Rough figures, taken from calculations and perturbed at random

| Crystal | Space group | Case | Theory | Remark | Result |
|---|---|---|---|---|---|
| 3C-SiC | - | O occupying one C site immediately neighbouring a single H interstitial | approximate HSE06 | - | binding energy of the +1 complex 1.45 eV |
| 2H-WS2 | - | single C atom replacing S adjacent to substitutional O on the S site | approximate HSE06 | C_S–O_S(-1) has its parts in two layers | defect-pair binding energy for C_S(-1) + O_S(0) → C_S–O_S(-1) -0.14 eV |
| germanium | - | interstitial H atom immediately neighbouring N at a site normally held by Ge | approximate HSE06 | N_Ge–H_i(-1) may not be converged; at or just beyond a band edge in HSE06 | transition level above valence band (-1/-2) 1.02 eV |
| Si-I | - | S at a site normally held by Si paired with substitutional As on the Si site at nearest-neighbour distance | approximate HSE06 | - | binding energy (positive if they attract) (between neutral defects) 1.5 eV |
| In0.5Ga0.5As, with In and Ga in alternate (001) planes (the real alloy is mostly random) | - | Be_Ga-V_In pair | approximate HSE06 | Be_Ga–v_In(-3) can rearrange into a lower defect; Be_Ga–v_In can rearrange into a lower defect; at or just beyond a band edge in HSE06 | transition level above valence band (-2/-3) 0.57 eV |
| bixbyite In2O3 | Ia-3 | Zr_In substitution beside Zn at an In site | approximate HSE06 | the host may rearrange around Zn_In(+1) | complex binding energy with E_F at the host's own trapped hole's level -0.3 eV |
| Ga2O3 | C2/m | vacancy-mediated indium diffusion, β-phase, on Ga's site, paired with a vacancy of Ga, charge -3 | approximate r2SCAN | The r2SCAN search in the smaller supercell gave a path whose top lies 0.4 eV above this path's highest saddle in that same cell | rate-limiting migration barrier (along [0 1 0]) 2.05 eV |
| alpha-Al2O3 | - | interstitial Cu atom immediately neighbouring one Zn atom in place of a host Al atom | approximate HSE06 | Zn_Al–Cu_i can rearrange into a lower defect | fixed-charge binding energy for Zn_Al(-1) + Cu_i(+2) → Zn_Al–Cu_i(+1) 0.96 eV |
| o-HfO2 | Pca21 | Sr on Hf's site next to Ti on Hf's site | approximate HSE06 | the host may rearrange around Sr_Hf–Ti_Hf(+1); the host may rearrange around Sr_Hf(+1) | binding energy of the pair in charge state +1 0.65 eV |
| wurtzite AlN | - | Ge on Al's site next to Si on Al's site | approximate HSE06 | - | energy gain upon Ge_Al(-1) + Si_Al(-1) → Ge_Al–Si_Al(-2) 0.9 eV |
| BeO | P63mc | Mg migration by the vacancy mechanism, wurtzite, on Be's site, paired with a vacancy of Be, charge -2 | approximate r2SCAN | - | kinetic barrier to long-range diffusion (within the (0 0 1) plane) 1.41 eV |
| bulk 2H-WSe2 | - | Cl in place of one Se atom paired with a P_Se substitution | approximate HSE06 | - | binding energy (positive if they attract) (between neutral defects) 1.83 eV |
| Al | Fm-3m | N migration by the interstitial mechanism, fcc | approximate r2SCAN | - | long-range migration barrier (in all three dimensions) 0.29 eV |
| Hf0.5Zr0.5O2 in hafnia's polar orthorhombic form, with Hf and Zr in alternate (001) planes | - | nearest-neighbor pair of lanthanum at a hafnium site and an aluminum atom occupying a hafnium site | approximate HSE06 | the host may rearrange around Al_Hf–La_Hf(+2); the host may rearrange around Al_Hf–La_Hf(+1) | transition level above valence band (+2/+1) 0.1 eV |
| rhombohedral LaAlO3 | R-3c | V_La vacancy | approximate HSE06 | - | +2/+1 ionization level above the VBM 0.19 eV |
| bulk 2H-MoS2 | - | P on the S sublattice and the W_Mo substitutional defect on neighbouring sites | approximate HSE06 | - | charge-neutral pair binding energy 0.42 eV |
| monoclinic ZrO2 | P21/c | Ge at a site normally held by Zr and Ti occupying one Zr site on neighbouring sites | approximate HSE06 | - | E(-2/-3) − E_VBM 4.32 eV |
| rutile TiO2 | - | complex of a single Ga atom replacing Ti and interstitial H at nearest-neighbour separation | approximate HSE06 | sensitive to the host's soft mode | 0/-1 level, VBM-referenced 3.3 eV |
| wurtzite GaN | P63mc | substitutional Fe on the Ga sublattice paired with a S_N substitution | approximate HSE06 | - | pair binding energy for a Fermi level at the conduction band's bottom 0.58 eV |
| La2O3 | P-3m1 | Ti in interstitial configuration in the +2 charge state, hexagonal, unpaired electrons: 2 | approximate HSE06 | The lowest form's or the saddle's largest moves, in the smaller cell and then in HSE06, add up to over 0.8 Å, so HSE06's value is less sure | migration enthalpy (within the (0 0 1) plane) 1.2 eV |
| cubic diamond (C) | - | As on C's site next to interstitial C | approximate HSE06 | - | energy of the +1/0 transition above the valence band top 1.21 eV |
| crystalline InGaZnO4, with Ga and Zn ordered in rows | - | Al_Zn-V_Ga pair | approximate HSE06 | the host may rearrange around Al_Zn–v_Ga(+1); Al_Zn–v_Ga(-2) can rearrange into a lower defect; Al_Zn–v_Ga can rearrange into a lower defect | +1/-2 ionization level above the VBM 1.55 eV |
| ZrSiO4 | I41/amd | complex of F replacing an O atom and La on the Zr site | approximate HSE06 | - | binding energy (positive if they attract) (F_O(+1) + La_Zr(-1) → F_O–La_Zr(0)) 0.11 eV |
| tetragonal SrTiO3 | I4/mcm | complex of a vacancy on the oxygen site and a vacancy on the strontium site | approximate HSE06 | sensitive to the host's soft mode; the perfect host can distort, which the reference lacks; the host may rearrange around v_O–v_Sr(+2) | thermodynamic charge transition level (+2/0) from the valence band 0.67 eV |